Estimates, from a fitted model

Columns: ML-estimated shear modulus [gigapascals]; ML-estimated bulk modulus [GPa]
LaRbSe2O8: 24 53
In4CuNd: 32 64